A fitted model's guesses:

At the ML-r²SCAN+D3 level, amorphous Ge11Se67Te22 (remark: a learned potential made the glass) shows a formation energy per atom (ΔEf) of 0.01 eV/atom.